Properties predicted by machine learning for materials that may not exist (not calculations)

Calculations on non-crystalline Sn23As10Se67 with an ML model of a learned potential yield a ρ of 4.53 g/cm^3. Calculations on Sc3SbFe6Al2 [Cm] with ML-GGA-PBEsol yield an E_form of -0.34 eV per atom. Calculations on Sc2CuSnB6Pd13 [F-43m, cubic] with ML-r2SCAN, quasi-harmonic to first order yield a direction-averaged linear expansion coefficient αL(300 K) computed with the r2SCAN functional of 12.0 10⁻⁶/K. Calculations on Ti26Ta3Nb3N32 [R3m] with ML-r²SCAN yield a compression modulus of 303 GPa. Calculations on non-crystalline 80.2Y2O3·19.8TeO2 with ML-r2SCAN with HSE06's shift (remark: a learned potential made the glass; this method failed a lab check) yield a predicted Tauc-plot optical bandgap of 4.26 eV. Calculations on La2CdTiSe6 [P-1, triclinic] with ML-r2SCAN+U+rVV10 yield a compression modulus of 60 GPa. With ML-r2SCAN with HSE06's shift, we obtain for non-crystalline Ge30Sb14Te41Se15 (remark: a learned potential made the glass; this method failed a lab check) a predicted Tauc-plot optical bandgap of 0.61 eV. With ML-r2SCAN+rVV10 with HSE06 band edges, we obtain for the Ti(10-11)/1L-ZrS3 junction (remark: this method failed a lab check) an electron Schottky barrier of -0.04 eV. With ML-r²SCAN, we obtain for BiCd2O4 [Fd-3m, cubic] a modulus of elasticity in shear of 23.4 GPa. Calculations on a R-3m LiPb(01-12)/I-42d SiO2(101) Schottky contact with ML-r2SCAN+rVV10 with HSE06 band edges (remark: this method failed a lab check) yield an electron Schottky barrier of 2.29 eV. Calculations on non-crystalline 87.6ZrO2·12.4Lu2O3 with ML-r2SCAN+rVV10 (remark: a learned potential made the glass) yield a Young modulus of 135 GPa. With ML-r²SCAN, we obtain for Zr3Ag2Zn2 [I4/mmm, tetragonal] a compression modulus of 112 GPa. With ML-HSE, we obtain for C12H16N2O6S2 [P2_1/c, monoclinic] an electronic part of the relative permittivity (εel) of 2.74. Calculations on SrAu2Si2 [I4/mmm, tetragonal] with ML-GGA-PBEsol yield a modulus of elasticity in shear of 44.7 GPa. Calculations on YAu2Al2 [Amm2] with ML-r²SCAN yield an E_form of -0.76 eV per atom. Calculations on non-crystalline (Ga2O3)0.462(ZnO)0.462(In2O3)0.077 with ML-r²SCAN (remark: a learned potential made the glass) yield a total dielectric constant (electronic + ionic) of 12.2.